These calculated values have been blurred a little, so none is exact.

Q: What is the approximate r²SCAN (Ansatz, on VASP's structure, k points: 4) E_seg (bulk → site) for Ga substituting for Si in atomic layer 1 of the interface between amorphous Ti0.50Si0.50 and Si (site 3, coordinated by 2 Ti and 3 Si, sample 15)? A: -0.88 eV.
For substitutional As on Si site 4 of plane 4, with 4 Si nearest neighbors, in sample 9 of an amorphous Ti0.50Si0.50 contact to Si, approximate r²SCAN (VASP, relaxed, k points: 4) gives the E_seg (bulk → site) as about -0.15 eV.
System: As for Si in plane 2 (site 1, with 4 Si as neighbours) at a contact of amorphous Ti0.50Si0.50 on Si, sample 1; functional: approximate HSE06 with spin–orbit coupling; E_seg (bulk → site): -0.82 eV.
System: substitutional In on Si site 1 of plane 2, with 4 Si nearest neighbors, in sample 19 of an amorphous Ti0.50Si0.50 contact to Si; functional: approximate r²SCAN (VASP, relaxed, spin orbit: False); E_seg (bulk → site): -1.7 eV.
